Formula; Symmetry; Method; Remark; Result
amorphous Si0.62Sr0.38O1.62; -; ML-r²SCAN; a learned potential made the glass; form. energy -3.1 eV atom⁻¹
Ba14 Mg2 O15 S1; #1; ML-PBE0; -; high-frequency dielectric constant 3.6
Co2 Pt4 Rh3; #12; ML-r²SCAN; -; plasma frequency 4.5 eV
amorphous Se0.42As0.4Si0.18; -; ML-r²SCAN+D3; a learned potential made the glass; form. energy -0.1 eV atom⁻¹
ZrNi2Si2 on InP(001); -; ML-r²SCAN; -; interfacial energy σ 0.6 J/m²
Hg3O2; P213; ML-r²SCAN; without LO-TO splitting; top zone-centre optical mode 520 1/cm
Na2LiAl2(IO4)3; I41/acd; ML-r²SCAN; -; ΔH_f -1.6 eV atom⁻¹
Hf1 O6 V3; #1; ML-r²SCAN+U; -; estimated bandgap energy 0.7 eV